- TaAl₃/Si (100): ML-r2SCAN interface energy 1.25 J/m²